Properties predicted by machine learning for possibly hypothetical materials

[an ML model of the study of a defect (r2SCAN+rVV10, against HSE06's band edges)] ordered In0.875Ga0.125As (F-43m), P at an interstitial site (P_i) (remark: further charges may be stable): defect's formation energy in mid-gap, under the growth that favours it = 2.50 eV
[ML-r2SCAN with HSE06 band edges] La2Pt2O7 (P21/m), Mg on La's site, in the growth that favours it most (remark: further charges may be stable): formation energy with Fermi level in mid gap = 1.28 eV
[ML-r2SCAN+rVV10 with HSE06 band edges] Y6Sc2S9O3 (Cc), Br at the S position (Br_S), at the chemical potential limit most favorable to the defect (remark: further charges may be stable): formation energy with Fermi level in mid gap = -0.46 eV
[an ML model of the study of a defect (r2SCAN+rVV10, against HSE06's band edges)] ScInSe2 (R-3m), Mg on Sc's site (remark: further charges may be stable): defect's formation energy in mid-gap, under the growth that favours it = -0.26 eV